Machine-learning estimates, not calculations

{"compound": "polar orthorhombic HfO2", "space_group": "Pca21, no. 29", "system": "Te(O)–Ni(i) complex", "method": "ML-HSE06", "complex binding energy (neutral defects, positive = bound) [eV]": 0.72}